Estimated by a model fitted to DFT

At the surrogate r2SCAN+rVV10 level, cubic YbPd (111) grown on tetragonal LaCuOSe (102) (remark: this method failed a lab check: work of separation) shows an ideal work of separation of 1.5 J/m^2.
According to surrogate r2SCAN+rVV10, cubic TbHg (111) grown on tetragonal Y2BiO2 (101) has an ideal work of separation of 1.9 J/m^2.
At the surrogate r2SCAN+rVV10 level, Fddd TiSi2(001) on R-3m Ba3V2O8(0001) (remark: this method failed a lab check: work of separation) shows an ideal work of separation of 0.7 J/m^2.
At the surrogate r2SCAN+rVV10 level, Ir(111) on InTaO4(010) (wolframite structure) (remark: this method failed a lab check: a work of adhesion's change between two substrates) shows an ideal work of separation of 1.6 J/m^2.
At the surrogate r2SCAN+rVV10 level, trigonal ZrTe2 (0001) grown on orthorhombic Ta3N5 (001) (remark: this method failed a lab check: work of separation) shows an ideal work of separation of 0.6 J/m^2.
According to surrogate r2SCAN+rVV10, orthorhombic PdSi (011) grown on rhombohedral NiS (11-20) has an ideal work of separation of 1.8 J/m^2.
At the surrogate r2SCAN+rVV10 level, P63/mmc InGaO3(0001) on Pm-3m KTaO3(100) shows an ideal work of separation of 1.1 J/m^2.
According to surrogate r2SCAN+rVV10, cubic VIr3 (111) grown on cubic ZnS (110) (remark: this method failed a lab check: work of separation) has an ideal work of separation of 1.8 J/m^2.